HfCu9In2 [R-3m] was studied in ML-DFT (r2SCAN), where its Θ_D equals 309 K.

Within ML-r2SCAN+U, Sr2Co(SeO3)3 [P-1] is found to have a Θ_D of 311 K.

Within ML-DFT (r2SCAN), Mn3Al2Si3 [P-1] is found to have a Θ_D of 584 K.

Pt₆ReSc [#187] was studied in ML-DFT (r2SCAN), where its Θ_D equals 288 K.

Y₂OS₂ [#21] was studied in ML-DFT (r2SCAN), where its Θ_D equals 378 K.

Within ML-DFT (r2SCAN), Ir₅Mo₅Ag₂Co₃Cr₅ [#47] is found to have a Θ_D of 404 K.

Within ML-DFT (r2SCAN), Y6Zn2InAg8Rh2 [Cmcm] is found to have a Θ_D of 235 K.

Within ML-DFT (r2SCAN), Fe4Ir2NaSi [P-4m2] is found to have a Θ_D of 308 K.

Within ML-DFT (r2SCAN), Ni₄ZnTi₃Mg₃ [#54] is found to have a Θ_D of 402 K.

Within ML-r2SCAN+U, Co₂GaIn₃Mg₂O₁₂ [#129] is found to have a Θ_D of 569 K.

Within ML-DFT (r2SCAN), CuZrP₂ [#129] is found to have a Θ_D of 459 K.

Rh₁₂Pt₆Ni₄In₃Tl₃ [#2] was studied in ML-DFT (r2SCAN), where its Θ_D equals 283 K.